S₂O₃F₂ (0 0 1) surface (P1̄), from the bulk band edges | ML-r2SCAN+rVV10 | IP 7.72 eV
LiNO₃·3H₂O (0 0 1) surface (Cmcm), from the bulk band edges | ML-r2SCAN+rVV10 | IP 7.10 eV
TlAg₂PO₄ (0 1 0) surface (I222), from the bulk band edges | ML-r2SCAN | IP 5.66 eV
Cu8Ga7VO16 (C2/m), (100) surface, from the bulk band edges | ML-HSE06 | IP 5.37 eV
nickel(II) molybdate (NiMoO₄) (P1̄), (0 1 1̄) facet, from the bulk band edges | ML-r2SCAN | IP 7.51 eV
ordered Cd₀.₂Zn₀.₈S (1 1 0) surface (Imm2), from the bulk band edges | ML-HSE06 | IP 6.63 eV
MgGa2SiP4 (I-42m), (100) surface, from the bulk band edges | ML-r2SCAN+rVV10 | IP 5.72 eV
Cs₂Pb(SeO₄)₂ (0 0 1) surface (P1̄), from the bulk band edges | ML-HSE06 | IP 6.71 eV
Gd2(CN2)3 (R-3c), (01-12) surface, from the bulk band edges | ML-HSE06 | IP 7.06 eV
YTl2PSe4 (I-42m), (101) surface, from the bulk band edges | ML-HSE06 | IP 4.82 eV
Sr₇Pd₆O₁₉ (2 0 1) surface (C2/m), from the bulk band edges | ML-r2SCAN | IP 4.78 eV
LiK₂SiF₇ (1 1 0) surface (P4/mbm), from the bulk band edges | ML-HSE06 | IP 8.12 eV
K₃TlPu₂S₆ (1 1 2) surface (C2/m), from the bulk band edges | ML-HSE06 | IP 4.74 eV
BaCa(BO3)F (Cm), (001) surface, from the bulk band edges | ML-r2SCAN+U | IP 4.37 eV
Ba2InO3Cl (P4/nmm), (113) surface, from the bulk band edges | ML-HSE06 | IP 4.43 eV
Al3SbSe6 (P21/m), (001) surface, from the bulk band edges | ML-HSE06 | IP 5.91 eV